# Values estimated by a neural network for real and hypothetical materials

Task: estimate the ML-r2SCAN+rVV10 with HSE06 band edges result for P-3m1 CaI2(0001) on P-43m Cu3TaS4(100).
Answer: valence band offset E$_v$(film) − E$_v$(substrate) -1.78 eV

Task: estimate the ML-r2SCAN+rVV10 with HSE06 band edges result for Fddd Ag2SO4(001) on Pm-3m BaSnO3(110).
Answer: valence band offset E$_v$(film) − E$_v$(substrate) 0.48 eV

Task: estimate the ML-r2SCAN+rVV10 with HSE06 band edges result for Fm-3m CrN(100) on P63/mmc WSe2(0001).
Answer: valence band offset E$_v$(film) − E$_v$(substrate) 0.15 eV

Task: estimate the ML-r2SCAN+rVV10 with HSE06 band edges result for the rhombohedral NaLuS$_2$ (10-14)/cuprite Cu$_2$O (110) heterojunction.
Answer: valence band offset E$_v$(film) − E$_v$(substrate) -0.84 eV